| Formula | Symmetry | System | Functional | Remark | Ionization energy [eV] |
|---|---|---|---|---|---|
| Sr₈Cd₁₄PbSe₁₄S₉ | P2₁, No. 4 | (001) facet | ML-r²SCAN+rVV10 | - | 5.6 |
| enstatite (magnesium metasilicate) | - | (010) facet | ML-DFT (r2SCAN) | - | 7.1 |
| LiGaH4 | Pnma | (013) surface | ML-r²SCAN+rVV10 | - | 7.2 |
| ZnS | R3m | (11-20) surface | ML-DFT (r2SCAN) | - | 6.4 |
| NiBeF₄ | Cmc2₁, No. 36 | (010) facet | ML-r²SCAN+rVV10 | - | 8.2 |
| CeHf₄O₁₀ | I4/mmm, No. 139 | (105) facet | ML-DFT (r2SCAN) | - | 6.9 |
| SnTe (tin telluride) | Pnma, No. 62 | (100) facet | ML-r²SCAN+rVV10 | - | 4.4 |
| Sr₂HfZrSe₂S₄ | P2₁/c, No. 14 | (121̄) facet | ML-r²SCAN+rVV10 | - | 5.8 |
| RbV₃S₈ | P3₂21, No. 154 | (101̄2) facet | ML-DFT (r2SCAN) | - | 5.6 |
| Cs₄USe₄ | I4̄2m, No. 121 | (101) facet | ML-r²SCAN+rVV10 | - | 2.4 |
| Cd₃TeSeS | P3m1, No. 156 | (112̄0) facet | ML-r²SCAN+rVV10 | - | 5.7 |
| Cd3SrNb2O9 | P-3m1 | (10-12) surface | ML-DFT (r2SCAN) | - | 6.2 |
| CuMgTiO4 | Imma | (103) surface | ML-DFT (r2SCAN) | - | 5.6 |
| CaIn4Te3 | P-43m | (110) surface | ML-r²SCAN+rVV10 | - | 4.4 |
| CoCrTeO₆ | P3̄1c, No. 163 | (101̄2) facet | ML-r²SCAN+U | - | 6.5 |
| ZrSn2O6 | Pmn21 | (110) surface | ML-DFT (r2SCAN) | - | 7.6 |
| AgScZr₂Te₆ | P312, No. 149 | (112̄2) facet | ML-r²SCAN+rVV10 | - | 5.2 |
| TmYS₃ | R3̄m, No. 166 | (0001) facet | ML-r²SCAN+U+rVV10 | 4f levels left out | 7.4 |
| Co₂VRhO₆ | Pna2₁, No. 33 | (100) facet | ML-DFT (r2SCAN) | - | 5.2 |
| MgSb₂ | P4₃2₁2, No. 96 | (102) facet | ML-r²SCAN+rVV10 | - | 4.7 |
| Ca₁₂Sr₅Ti₂O₂₁ | C2, No. 5 | (102) facet | ML-DFT (r2SCAN) | - | 4.0 |
| Pb(N₃)Br | Pnma, No. 62 | (101) facet | ML-DFT (r2SCAN) | - | 6.5 |
| CsYMnTe3 | Cmcm | (010) surface | ML-r²SCAN+rVV10 | - | 2.9 |
| In₂GaAlTe₄ | I4̄2m, No. 121 | (102) facet | ML-r²SCAN+rVV10 | - | 4.8 |
| Ca₂La₄Ti₅O₁₈ | R3̄m, No. 166 | (0001) facet | ML-DFT (PBEsol) | - | 5.3 |
| PrAlO₃ (praseodymium aluminate) | P6₃/mmc, No. 194 | (101̄0) facet | ML-DFT (r2SCAN) | 4f levels left out | 5.2 |
| NaBiSi₂O₆ | P1̄, No. 2 | (010) facet | ML-DFT (r2SCAN) | - | 6.2 |
| TlSbS | Pnma | (100) surface | ML-DFT (r2SCAN) | - | 4.4 |
| Tm₆SiW₉O₃₈ | P4₂nm, No. 102 | (100) facet | ML-DFT (r2SCAN) | 4f levels left out | 8.0 |
| Na₂TlYCl₆ | P2₁, No. 4 | (001) facet | ML-DFT (r2SCAN) | - | 7.1 |
| KPN₂ | I4̄2d, No. 122 | (110) facet | ML-DFT (r2SCAN) | - | 4.3 |
| RaSe₂S | P4̄2₁m, No. 113 | (001) facet | ML-DFT (r2SCAN) | - | 5.4 |